Machine-learning estimates for materials that may not exist (not simulated directly)

We ran ML-HSE06 on a learned potential's paths on Sr migration by the vacancy mechanism in SrHfSi3Bi2Mo3O21 (P-6c2) (charge: 2, path: the easiest) and found that its migration energy barrier is 2.50 eV. When Mn migration by the interstitial mechanism in MnSiO3 (P21/c) (charge: 2, path: the easiest) is calculated with ML-HSE06 on a learned potential's paths, the migration energy barrier is 1.61 eV. When Ba vacancy diffusion in orthorhombic AlBa2Fe2O7Y (Ima2) (ion charge: 2, path: the easiest) is calculated with ML-r2SCAN+U on a learned potential's paths, the migration energy barrier is 1.41 eV. We ran ML-r2SCAN+rVV10 on a learned potential's paths on Cu_i diffusion in tetragonal BCsCu2Te4 (I-42m) (ion charge: 1, path: the easiest) and found that its migration energy barrier is 0.22 eV.